Machine-learning estimates, not calculations

Formula	Space group	System	Functional	Remark	Transition level above valence band (+4/+3) [eV]
BN	F-43m	single W atom replacing B and the Sb-on-B substitution on neighbouring sites	estimated HSE06	shallow levels aren't counted	1.44